Rough figures, taken from calculations and perturbed at random.

Here the binding energy (positive if they attract) (Fermi level at mid-gap) for the In$_\text{Ga}$-Sn$_\text{Ga}$ complex in β-gallium oxide (C2/m, no. 12) is given by approximate HSE06 as -0.24 eV.
Approximate r²SCAN+rVV10 with HSE06 band edges puts the valence offset (film less substrate) for the Sm$_2$O$_2$Te(101)/ZrSiO$_4$(100) heterojunction (remark: 4f levels left out) at 3.0 eV.
The valence offset (film less substrate) obtained with approximate r²SCAN+rVV10 with HSE06 band edges for F-43m AlAs(110) on Pmc21 AlInN2(100) [wurtzite (11-20)] is 0.6 eV.
The short answer is that the approximate HSE06 segregation energy (from the interior of GaAs) for the Mg-for-Al or Mg-for-Ga substitution at the heterointerface of Al$_{0.5}$Ga$_{0.5}$As on (001)-oriented GaAs (incorporated dose: 1.56x10^14 at/cm2) is 0.1 eV.
Going by approximate HSE06, the binding energy (positive if they attract) (Al_Si(-1) + N_O(+4) → Al_Si–N_O(+3)) for Al on Si's site next to N on O's site in HfSiO4 (I41/amd) should be 4.17 eV.
The approximate r2SCAN data give the binding energy (positive if they attract) (Mg_Hf(0) + Sc_Hf(-1) → Mg_Hf–Sc_Hf(-1)) for the Mg$_\text{Hf}$-Sc$_\text{Hf}$ complex in ordered Hf$_{0.5}$Zr$_{0.5}$O$_2$ (Pc, no. 7, ordered alloy) (remark: the host may rearrange around Mg_Hf(0)) as about 1.2 eV.
Here the segregation energy from the bulk for B substituting for Ge in plane 2 (site 3, 1 Ge and 3 Si neighbors) at the a-Ti$_{0.33}$(Si,Ge)0.67/Si$_{0.5}$Ge$_{0.5}$ interface, sample 1 is given by approximate r²SCAN (VASP, relaxed) as 0.06 eV.
Checked the approximate HSE06 top of the highest hop in which the guest moves for diffusion of the Ga$_\text{Ge}$-V$_\text{Ge}$ complex in rutile germanium dioxide (P4$_2$/mnm, no. 136, net charge -5) (remark: The guest and the vacancy have formal charges of one sign, so they may repel, and be kept together only by the definition) and got 1.22 eV.
Note on the ZnO(0001)–CoP interface (remark: this method failed its lab check): hole barrier with approximate r²SCAN with HSE06 band edges is about 1.9 eV.
The value we adopt for the approximate r²SCAN with HSE06 band edges electron barrier of the 6H-SiC(0001)–Hf$_3$Rh$_5$ interface (remark: this method failed its lab check) is about 1.07 eV.
